Q: What does ML-r²SCAN+rVV10 give for orthorhombic C11H16O5 in #47?
A: The electron effective mass is 5.7 m_e.

Q: What does ML-r²SCAN give for monoclinic Dy3Ga4Ge2 in #12?
A: The shear modulus of elasticity is 61 GPa.

Task: estimate the ML-r²SCAN+rVV10 result for YAgSSe in P21 (at 300 K).
Answer: lattice thermal conductivity κl in the absence of isotopic disorder 1.22 W/m·K

Task: estimate the ML-r²SCAN+rVV10 with HSE06 band edges result for Pnma LaGaO3(100) on P63/mmc MoTe2(0001), fit 2.
Answer: valence band offset Ev(LaGaO3) − Ev(MoTe2) -2.36 eV

Task: estimate the ML-r²SCAN+rVV10 result for KO(010)/Ba3Nb2O8(01-12) (remark: this method failed a lab check).
Answer: work of separation 0.64 J m⁻²

Task: estimate the ML-r²SCAN+rVV10 result for single-layer MoSSe (S side down) on a Ti(0001) electrode.
Answer: unrelaxed separation energy per unit area 3.07 J m⁻²

Task: estimate the ML-r²SCAN+rVV10 with HSE06 band edges result for single-layer PtS2 on a Cu(110) electrode (remark: this method failed a lab check).
Answer: electron barrier height 0.99 eV

Q: What does ML-r²SCAN give for triclinic MgScZrN3 in #1?
A: The mh* is 0.76 m_e.

Q: What does ML-r²SCAN+rVV10 with HSE06 band edges give for the Fe(110)–Li2SiO3(100) (lithium metasilicate type) interface?
A: The electron barrier height is 2.76 eV.

Q: What does ML-RPBE give for the (11-22) surface of Ti6InGe in P-6m2?
A: The Ead of H using RPBE is -1.09 eV.

Task: estimate the ML-r²SCAN result for monoclinic Ba2Zn(BO3)2 in #12.
Answer: electron effective mass 0.54 m_e

Q: What does ML-r²SCAN+rVV10 give for a-La23.3Sr11.9Sc7.2O57.6 (remark: a learned potential made the glass)?
A: The formation energy is -3.52 eV/atom.